Estimates for ideal, clean interfaces

When Ir2P(110) [Fm-3m] on a FeCo(110) [Pm-3m] substrate is calculated with ML-r2SCAN+rVV10, the work of separation W_sep is 4.51 J/m2.
When Pm-3m LaPd3(100) on P-3m1 PdTe2(0001) is calculated with ML-r2SCAN+rVV10, the work of separation W_sep is 1.95 J/m2.
We ran ML-r2SCAN+rVV10 on YB2(10-11) [P6/mmm] on a Zr3AlN(010) [Cmcm] substrate and found that its work of separation W_sep is 2.95 J/m2.
When ZrRh3(100) [Pm-3m] on a La2BiO2(103) [I4/mmm] substrate is calculated with ML-r2SCAN+rVV10, the work of separation W_sep is 2.24 J/m2.